The numbers that follow are not calculations or measurements: all are machine-learned estimates of what the specified method would give. Some random noise has been added.

Here the relaxed work of adhesion for In(101) on La2SiO5(-101) (X1 oxyorthosilicate structure) with N at 0.36 monolayer coverage between them (remark: this method failed a lab check: a work of adhesion's change between two substrates) is given by ML-predicted r2SCAN+rVV10 as about 1.0 J/m2.
The ML-predicted r2SCAN+rVV10 result for the relaxed separation work (lower of the values for leaving the impurity on the film or on the substrate) of the TiN(001)/Mo-ended CuAl2-type Mo2B(001) boundary decorated with 1.2e15 atoms/cm² of Ti (remark: this method has passed no lab check, and failed one on pairs that react) is about 3.59 J/m².
According to ML-predicted r2SCAN, the minimum segregation energy (interface minus semiconductor interior, at the most favourable site) for an extra Fe atom between lattice sites located at the Si(111)/HfGe boundary (remark: an idealized interface) equals -1.81 eV.
The ML-predicted r2SCAN data give the best-site segregation energy for the Re/Si(111) heterointerface hosting a single Cr interstitial (remark: an idealized interface) as about -2.2 eV.
We consider an extra Cr atom between lattice sites at the junction of Pt5Ga3 (relaxed from COD 1523253) and Si(001) (remark: an idealized interface), for which the ML-predicted r2SCAN bulk-to-interface segregation energy is -1.8 eV.
ML-predicted r2SCAN predicts the best-site segregation energy (interface minus semiconductor interior) for the In-on-Si substitution where NiGa meets SiGe(110) (remark: an idealized interface) to be about -1.2 eV.
Evaluating the segregation energy (minimum dopant energy over interface sites minus its energy within the semiconductor) for the Pb/Ge(001) heterointerface hosting an interstitial Ti atom (remark: an idealized interface) with ML-predicted r2SCAN gives about -2.04 eV.
The ML-predicted HSE06 result for the total cluster binding energy of a vacancy with two Bi and two Mg on neighbouring lattice sites in germanium (remark: all defects neutral) is about 5.9 eV.
ML-predicted r2SCAN+rVV10 | the Sn(100)/TiN(001) (rock salt structure) stack with 0.40 ML of C between the layers (remark: this method has passed no lab check, and failed one on pairs that react) | work of separation (relaxed, with the impurity staying on whichever surface gives the lower energy) | about 0.83 J/m²
The ML-predicted HSE06 result for the binding energy (cost of moving the two defects far apart, all species neutral) of the nearest-neighbour configuration of one W atom adsorbed on the sheet and the Cl adatom in monolayer WS2 is 3.2 eV.
In the ML-predicted r2SCAN+rVV10 description of the interface between In(101) and Ta-ended Ta2N(0001) (ε-Fe2N structure) containing Zr at a coverage of 3/4 ML (remark: this method has passed no lab check, and failed one on pairs that react), the work of separation (relaxed separated slabs minus the joined interface, per unit area, with the impurity on its preferred side) is 2.6 J/m².
The work of separation after relaxation obtained with ML-predicted r2SCAN+rVV10 for a layer of Ag(001) on a substrate of B-type pentoxide-type Nb2O5(111) with 6.0 Cl atoms per square nanometre sandwiched between them (remark: this method failed a lab check: a work of adhesion's change between two substrates) is 0.5 J/m2.
Within ML-predicted HSE06, the association energy (energy released on pairing, with all species neutral) for the 1NN complex of Se on the C sublattice with a single Mn interstitial in diamond comes to about 1.13 eV.
With exchange and correlation described by ML-predicted HSE06, the interstitial trapping energy (energy before capture minus energy after, neutral charge states throughout) for Nb at an interstitial site added to a vacancy decorated with four Sb on adjacent substitutional sites in Si (Fd-3m) is about 1.55 eV.
For K(110) bonded to Si-ended La2SiO5(010) (X1 oxyorthosilicate structure) with 11.3 atoms of Cl per square nanometre in between (remark: not checked against measurements), the relaxed film-substrate work of separation expected from ML-predicted r2SCAN is about 0.44 J/m².
